compound, symmetry, functional, Debye temperature (ΘD) [K]
Ta9W12SnBi, I4/mmm, ML-r²SCAN, 270
Pu4Zr4Se3, C2/m, ML-r²SCAN, 241
Tl2(HPO3)3, P63/m, ML-r²SCAN, 194
V2S3, P6322, ML-r²SCAN, 516
Li10Pu5H30S12O18, P4/m, ML-r2SCAN+rVV10, 316
GaIn3Al4, P4/mmm, ML-r²SCAN, 178
LaAgGa5, Cm, ML-r²SCAN, 255
MgRhPdPt, F-43m, ML-r²SCAN, 326
Sr8B2Se, C2/m, ML-r2SCAN+rVV10, 157
Ba3N2, P-3m1, ML-r2SCAN+rVV10, 147
CaSc4Sn5, P4/mmm, ML-r²SCAN, 256
C9H7GeN2, P21, ML-r2SCAN+rVV10, 267
BaCu2(BiS3)2, P63mc, ML-r²SCAN, 202
Zr4Fe6CoNi, R-3m, ML-r²SCAN, 418
CsSm(SeO4)2, P21/c, ML-r²SCAN, 254
Mg4Se2SO, Immm, ML-r2SCAN+rVV10, 493
Sr2Hf2Cu4Bi3Sb, P-4m2, ML-r2SCAN+rVV10, 234
Y4IrAu, P4/mmm, ML-r²SCAN, 200
YScSb, R3m, ML-r²SCAN, 311
C9H10I2O, P-1, ML-r2SCAN+rVV10, 216
InTeSeBrO6, P21/c, ML-r2SCAN+rVV10, 258
Ti2FeIr, Fm-3m, ML-r²SCAN, 393
NaCrSe2O6, C2/c, ML-r2SCAN+U, 395
LaAu2Al4Si, P4/nmm, ML-r²SCAN, 355